Surrogate-model predictions

Within ML-HSE06, the Si–vacancy complex (Si_Ga–V_Ga) in wurtzite GaN is found to have a binding energy Eb ((Si_Ga–V_Ga)⁻¹ from Si_Ga⁺¹ + V_Ga⁻², > 0 is attractive) of 1.23 eV.